Machine-learning estimates, not calculations

Crystal; Theory; Remark; Work of separation [J/m²]
film of monoclinic MoO₂ (100) on ScPO₄ (110); ML-estimated r2SCAN+rVV10; this method failed a lab check: work of separation; 1.3
film of NiAl (110) on Cu₃AsS₄ (010); ML-estimated r2SCAN+rVV10; this method failed a lab check: work of separation; 1.78